Machine-learning estimates, not calculations

wurtzite GaN, substitutional Lu on the Ga sublattice diffusing with a Ga vacancy, q = -3 by estimated r2SCAN -> diffusion barrier 2.44 eV
monoclinic HfO2, Ba_Hf-La_Hf pair by surrogate HSE06 -> fixed-charge binding energy for Ba_Hf(0) + La_Hf(-1) → Ba_Hf–La_Hf(-1) 0.5 eV
bulk hexagonal BN, Ag_B-V_N complex by ML-estimated HSE06 -> binding energy in the neutral charge state 7.17 eV
wurtzite BeO [P63mc], Sr on the Be site next to Ta on the Be site by estimated HSE06 -> binding energy (positive if they attract) (Sr_Be(0) + Ta_Be(+3) → Sr_Be–Ta_Be(+3)) 0.23 eV